Surrogate-model predictions

According to surrogate HSE06, a defect pair of a Ca-for-Si substitution and interstitial C (Ca_Si–C_i) in beta-Si3N4 has a pairing energy for neutral defects (positive if bound) of 3.75 eV. According to estimated HSE06, a defect pair of a Li-for-Ge substitution and a Si-for-Ge substitution (Li_Ge–Si_Ge) in alpha-quartz GeO2 [P3_121, trigonal] has a pairing energy for Li_Ge^0 + Si_Ge^0 -> (Li_Ge–Si_Ge)^0 (positive if bound) of 0.61 eV. At the ML-estimated HSE06 level, a defect pair of a S-for-N substitution and interstitial F (S_N–F_i) in GaN shows a pairing energy for n-type limit, EF = Ec (positive if bound) of 0.67 eV. At the estimated HSE06 level, a defect pair of an Ag substitutional and an In substitutional (Ag_Si–In_Si) in Si shows a pairing energy for Ag_Si^+1 + In_Si^0 -> (Ag_Si–In_Si)^+1 (positive if bound) of 1.41 eV.